Approximate values from a learned model (not first-principles results).

Os(0001) on Mg-ended KMgF3(001) (cubic perovskite structure) | ML-r²SCAN+rVV10 with HSE06 band edges | n-type barrier height 5.1 eV
body-centered cubic Ag3PO4 (110) on top of monoclinic As2S3 (010) | ML-r²SCAN+rVV10 (remark: this method failed a lab check) | W_sep 0.6 J/m2
amorphous 67SnO2–22ZnO–11SiO2 (mol%) | ML-r²SCAN+rVV10 (remark: a learned potential made the glass) | volumetric mass density 6.0 g/cm3
Sr2V3GaTe4Se3 (space group P-1, #2) | ML-r²SCAN | shear elastic modulus 22 GPa
amorphous Bi60Ba20Zr20 oxynitride with 62% N | ML-r²SCAN+rVV10 (remark: a learned potential made the glass) | volumetric mass density 6.7 g/cm3
LaAl2 (space group R-3m), (10-11) surface | ML-r²SCAN | vacuum work function 2.8 eV
tetragonal MgF2 (110)/hexagonal ZnO (10-10) heterojunction, coincidence cell 2 | ML-r²SCAN+rVV10 with HSE06 band edges | valence band offset (MgF2 relative to ZnO) -3.7 eV
film of K (110) on SnO2 (110) | ML-r²SCAN+rVV10 with HSE06 band edges | n-type barrier height -0.7 eV
YZnOSe (space group P4/nmm, #129), selenium vacancy | ML-DD-RSH-CAM (remark: further charges may be stable) | donor level (+/0) above E_v 0.8 eV
Ni5Ga3 deposited on Ga2AsP (001) | ML-r²SCAN with HSE06 band edges (remark: this method failed a lab check) | n-type barrier height 1.1 eV
CsHf3Bi4Te (space group P6/mmm, #191) | ML-r²SCAN | shear elastic modulus 13 GPa
CsSnBi (space group Imm2, #44), barium atom occupying a cesium lattice site | an ML model of the study of a defect (r²SCAN, against HSE06's band edges) (remark: further charges may be stable) | energy of formation of the defect with the Fermi energy at the gap centre, in the growth limit that favours it 0.5 eV
amorphous Y0.8Ta0.2O1.7 on Ga2AsP | ML-r²SCAN with hybrid band edges (remark: a learned potential made the glass; this method failed a lab check) | CBO (barrier for electrons) 1.4 eV
amorphous As26Te38Se36 | ML-r²SCAN with HSE06's shift (remark: a learned potential made the glass; this method failed a lab check) | estimated optical band gap (Tauc) 0.9 eV
amorphous Ge50As20Sb5Se25 | ML-r²SCAN with HSE06's shift (remark: a learned potential made the glass; this method failed a lab check) | estimated optical band gap (Tauc) 0.5 eV
tetragonal ZrSiSe (001)/3R-CuCrO2 (11-20) | ML-r²SCAN+rVV10 with HSE06 band edges (remark: this method failed a lab check) | n-type barrier height 2.2 eV